Within ML-r²SCAN+rVV10, Ba6Sn2Ge4B3 (space group P4/mbm) is found to have an opaque-surface solar absorptance α_sol of 56.9 %.
Within ML-DFT (r2SCAN), ZrCr5Pt4 (space group P4/mmm, No. 123) is found to have an opaque-surface solar absorptance α_sol of 40.0 %.